Surrogate-model predictions

## beta-Si3N4, complex of C at a site normally held by N and Ta on the Si sublattice at nearest-neighbour separation
estimated HSE06 results
remark: shallow levels aren't counted
-1/-2 thermodynamic level (from VBM): 5.25 eV

## baddeleyite-type HfO2, scandium at a hafnium site beside a nitrogen atom occupying an oxygen site
ML-estimated HSE06 results
remark: shallow levels aren't counted
transition level above valence band (+3/+2): 1.5 eV